# Estimates from a network trained on simulations (not simulated directly)

Ta2BeC2 (P4/mbm) | ML-r²SCAN | Young's modulus E 453 GPa
WAu4 (R-3m) | ML-r²SCAN | Young's modulus E 86 GPa
Ni12Ga3Ir (Im-3m) | ML-r²SCAN | Young's modulus E 248 GPa
N2InSi3 (P4mm) | ML-PBEsol | Young's modulus E 161 GPa
AgAl5S8 (P-4) | ML-r²SCAN | Young's modulus E 60 GPa
C14Zn14SrO8 (P-1) | ML-r2SCAN+rVV10 | Young's modulus E 85 GPa
CsPrYVO6 (I-43m) | ML-r2SCAN+rVV10 | Young's modulus E 125 GPa
SnCr5 (Cmmm) | ML-r²SCAN | Young's modulus E 169 GPa
Zr2Ti3Si3O16 (Cmmm) | ML-r2SCAN+U | Young's modulus E 283 GPa
La4Ir2RuC5 (C2/m) | ML-r²SCAN | Young's modulus E 104 GPa
Pt2InSb (P-6m2) | ML-r2SCAN+rVV10 | Young's modulus E 123 GPa
Sn4Co5Al (P4/mmm) | ML-r²SCAN | Young's modulus E 169 GPa